Compound & Functional & Remark & Ideal work of separation (W$_{sep}$) [J m⁻²] \\
\hline
Ba(110) bonded to SrVO$_{3}$(110) & ML-r2SCAN+rVV10 & this method failed a lab check & 1.74 \\
Ru(0001) bonded to Mo$_{2}$N(001) & ML-r2SCAN+rVV10 & this method failed a lab check & 4.22 \\
Pt$_{3}$Sn(111) bonded to HfN(001) & ML-r2SCAN+rVV10 & this method failed a lab check & 3.46 \\
Ni(001) bonded to Ti-terminated Ti$_{2}$GaC(0001) & ML-r2SCAN+rVV10 & this method failed a lab check & 5.56 \\
CuZn(110) bonded to MoO$_{2}$(100) & ML-r2SCAN+rVV10 & this method failed a lab check & 1.25 \\
Al$_{3}$Sc(111) bonded to ZnO(10$\bar{1}$0) & ML-r2SCAN+rVV10 & this method failed a lab check & 1.80 \\
CuAu(101) on LaInO3(100) (orthorhombic perovskite structure) & ML-r2SCAN+rVV10 & this method failed a lab check & 1.22 \\
CuAu(101) bonded to VN(001) & ML-r2SCAN+rVV10 & this method failed a lab check & 1.63 \\
Rh(111) on SrHfO3(001) (orthorhombic perovskite structure) & ML-r2SCAN+rVV10 & this method failed a lab check & 1.57 \\
Tl(0001) on ZnF2(110) (rutile structure) & ML-r2SCAN+rVV10 & this method failed a lab check & 0.50 \\
Hf(0001) on Li2O(110) (antifluorite structure) & ML-r2SCAN+rVV10 & this method failed a lab check & 1.73 \\
Ru(0001) on N-ended Ta2N(0001) (ε-Fe2N structure) & ML-r2SCAN+rVV10 & this method failed a lab check & 3.07 \\
Rh(001) bonded to InTaO$_{4}$(010) & ML-r2SCAN+rVV10 & this method failed a lab check & 1.73 \\
CuPd(110) bonded to B-terminated NbB$_{2}$(0001) & ML-r2SCAN+rVV10 & this method failed a lab check & 3.72 \\
Cu(001) bonded to polar orthorhombic hafnia-type ZrO$_{2}$(100) & ML-r2SCAN+rVV10 & this method failed a lab check & 1.11 \\
Pt(001) bonded to ReO$_{3}$(110) & ML-r2SCAN+rVV10 & this method failed a lab check & 0.74 \\